Calculated results with some random noise added

Formula  Case  Method  Remark  (+/−) level relative to the valence band maximum [eV]
monoclinic HfO₂  pair made of Hf-site Nb and Hf-site Ca  approximate hybrid DFT (HSE06)  the host may rearrange around Ca_Hf–Nb_Hf(+1)  1.19